Estimated by a model fitted to DFT

Crystal; Method; Remark; Result
Pnma ZrGe(110) on Fm-3m HgF2(100); estimated r2SCAN+rVV10; this method failed a lab check: work of separation; ideal work of separation (W_sep) 3.47 J/m²
NaCl(001) with a La(001) overlayer; estimated r2SCAN+rVV10; this method failed a lab check: a work of adhesion's change between two substrates; separation work 0.32 J/m²
W5Si3(110)/SiO2(100) (P4_12_12) interface; estimated r2SCAN+rVV10; this method failed a lab check: work of separation; ideal work of separation (W_sep) 2.48 J/m²
ZrSi2(001) with a Hf(0001) overlayer; estimated r2SCAN+rVV10; this method has passed no lab check, and failed one on pairs that react; separation work 3.86 J/m²
Pd13Te3(111)/Sb(0001) interface; estimated r2SCAN+rVV10; -; ideal work of separation (W_sep) 1.93 J/m²
ScF3(110)/AlInP2(100) [zincblende (110)] interface; estimated r2SCAN+rVV10; -; ideal work of separation (W_sep) 1.41 J/m²
Re(0001)/Ni2In3(0001) interface; estimated r2SCAN+rVV10; -; ideal work of separation (W_sep) 2.94 J/m²
Ca2AsI(0001)/ZrS2(0001) interface; estimated r2SCAN+rVV10; -; ideal work of separation (W_sep) 0.17 J/m²
AlTi4N3(0001)/SiC(111)A (F-43m) interface; estimated r2SCAN+rVV10; this method failed a lab check: work of separation; ideal work of separation (W_sep) 5.26 J/m²
Na(110)/SrNb4O6(001) interface; estimated r2SCAN+rVV10; -; ideal work of separation (W_sep) 1.05 J/m²
V-terminated V2AlC(0001) with a NiAl(110) overlayer; estimated r2SCAN+rVV10; this method has passed no lab check, and failed one on pairs that react; separation work 4.42 J/m²
P-3m1 Zr5Te6(11-20) on Im-3m Ta(110); estimated r2SCAN+rVV10; -; ideal work of separation (W_sep) 2.82 J/m²
Au(001) on In2O3(01−12) (corundum structure); estimated r2SCAN+rVV10; this method failed a lab check: a work of adhesion's change between two substrates; separation work 1.31 J/m²
YCu5(10-10)/IrO2(110) interface; estimated r2SCAN+rVV10; -; ideal work of separation (W_sep) 4.45 J/m²
SrMg(110)/Ta2Te3(20-1) interface; estimated r2SCAN+rVV10; -; ideal work of separation (W_sep) 1.18 J/m²
Ti-terminated Ti5Si3(0001) with a Mg(0001) overlayer; estimated r2SCAN+rVV10; this method has passed no lab check, and failed one on pairs that react; separation work 1.81 J/m²
Ti2C(111)/Ti2N(110) interface; estimated r2SCAN+rVV10; -; ideal work of separation (W_sep) 4.21 J/m²
Ga(111)/Zr3Te(101) interface; estimated r2SCAN+rVV10; -; ideal work of separation (W_sep) 2.74 J/m²
PdTe2(0001)/TmAu(110) interface; estimated r2SCAN+rVV10; -; ideal work of separation (W_sep) 1.98 J/m²
Cu(100)/Ti4O5(101) interface; estimated r2SCAN+rVV10; -; ideal work of separation (W_sep) 2.84 J/m²
Pm-3m YAg(110) on R-3m Sr2NI(0001); estimated r2SCAN+rVV10; this method failed a lab check: work of separation; ideal work of separation (W_sep) 0.45 J/m²
TaS2(0001)/Zr(10-11) interface; estimated r2SCAN+rVV10; -; ideal work of separation (W_sep) 4 J/m²
Pm-3m VIr3(100) on I4/mmm HfH2(101); estimated r2SCAN+rVV10; -; ideal work of separation (W_sep) 4.39 J/m²
NbC(100)/Zr2Se(010) interface; estimated r2SCAN+rVV10; -; ideal work of separation (W_sep) 2.38 J/m²
YMg(110)/Pt2B(10-10) interface; estimated r2SCAN+rVV10; -; ideal work of separation (W_sep) 3.83 J/m²
Fm-3m HfN(100) on C2/m NbTe2(10-1); estimated r2SCAN+rVV10; -; ideal work of separation (W_sep) 0.96 J/m²
NdGa2(10-11)/Tb2O2Te(101) interface; estimated r2SCAN+rVV10; this method failed a lab check: work of separation; ideal work of separation (W_sep) 1.41 J/m²
P63/mmc Nb4AlC3(0001) on Pmmn CuTe(001); estimated r2SCAN+rVV10; -; ideal work of separation (W_sep) 2.01 J/m²
CoAl(110)/Ag2BaSnS4(001) interface; estimated r2SCAN+rVV10; this method failed a lab check: work of separation; ideal work of separation (W_sep) 1.51 J/m²
ZrSi2(001)/Cu(100) interface; estimated r2SCAN+rVV10; -; ideal work of separation (W_sep) 2.89 J/m²
WC(10-11)/Cs2PbCl6(100) interface; estimated r2SCAN+rVV10; this method failed a lab check: work of separation; ideal work of separation (W_sep) 0.71 J/m²
Be(0001) on Ti-ended Ti3SiC2(0001) (312 MAX structure); estimated r2SCAN+rVV10; this method has passed no lab check, and failed one on pairs that react; separation work 4.3 J/m²